Approximate values from a learned model for known or invented materials:

## AuNbS₂ in P4/mmm
ML-r2SCAN meta-GGA results
reflectance (λ = 550 nm): 38.0 %

## Fe₂Ga₇ in P-31m
ML-r2SCAN meta-GGA results
reflectance (λ = 550 nm): 55.1 %

## Ba₂Cu₃Si₅ in Ibam
ML-r2SCAN meta-GGA results
reflectance (λ = 550 nm): 49.2 %

## Co₈Zn in I4/mmm
ML-r2SCAN meta-GGA results
reflectance (λ = 550 nm): 63.4 %

## ordered AcSb₀.₇₅P₀.₂₅ in Cmmm
ML-r2SCAN meta-GGA results
reflectance (λ = 550 nm): 32.7 %

## SrHf2Rh2 in I4/mmm
ML-r2SCAN meta-GGA results
reflectance (λ = 550 nm): 43.9 %

## CaLa2Pd6 in P6/mmm
ML-r2SCAN meta-GGA results
reflectance (λ = 550 nm): 48.5 %

## AlB2-type DyGa₂
ML-r2SCAN meta-GGA results
reflectance (λ = 550 nm): 45.8 %

## Tb₂InGe₂ in P4/mbm
ML-r2SCAN meta-GGA results
reflectance (λ = 550 nm): 53.6 %

## Tm₂Ag₂Zr in P4/mbm
ML-r2SCAN meta-GGA results
reflectance (λ = 550 nm): 56.0 %

## Ag₂IrGa in I4/mmm
ML-r2SCAN meta-GGA results
reflectance (λ = 550 nm): 52.9 %

## Mg₃GaNi₄Au₄ in Pm
ML-r2SCAN meta-GGA results
reflectance (λ = 550 nm): 56.4 %